Machine-learning estimates, not calculations

compound, space group, case, theory, binding energy with pair and constituents neutral [eV]
monoclinic HfO2, P21/c, copper atom at an interstitial site next to interstitial nickel, surrogate HSE06, 0.56